Predictions of a model fitted to DFT for known or invented materials (not first-principles results):

| compound | functional | unrelaxed work of separation [J/m²] |
|---|---|---|
| 1T-TaSe₂/1L-arsenene | ML-r2SCAN+rVV10 | 0.3 |
| Al(100)/1L-PtS₂ | ML-r2SCAN+rVV10 | 0.8 |
| NbC(100)/1L-WSe₂ | ML-r2SCAN+rVV10 | 0.6 |
| Co(0001)/1L-HfS₂ | ML-r2SCAN+rVV10 | 1.2 |
| monolayer WSi2N4 on WSi2(110) | ML-r2SCAN+rVV10 | 0.4 |
| Ta(111)/1L-HfS₂ | ML-r2SCAN+rVV10 | 2.4 |
| Pt(111)/1L-SnSe | ML-r2SCAN+rVV10 | 1.9 |
| TaN(110)/1L-PdS₂ | ML-r2SCAN+rVV10 | 4.8 |
| Os(0001)/1L-SnSe₂ | ML-r2SCAN+rVV10 | 5.0 |
| Ca₂N/1L-α-In₂Se₃ (tetrahedral In down) | ML-r2SCAN+rVV10 | 3.1 |
| monolayer WSe2 on TaC(100) | ML-r2SCAN+rVV10 | 0.6 |
| Ru(0001)/1L-GaSe | ML-r2SCAN+rVV10 | 1.1 |
| Ni(100)/1L-WSSe (S side down) | ML-r2SCAN+rVV10 | 1.5 |
| monolayer GeSe on TiC(100) | ML-r2SCAN+rVV10 | 0.9 |
| Pt(110)/1L-GeS | ML-r2SCAN+rVV10 | 3.7 |
| VS₂/1L-ZrS₃ | ML-r2SCAN+rVV10 | 0.3 |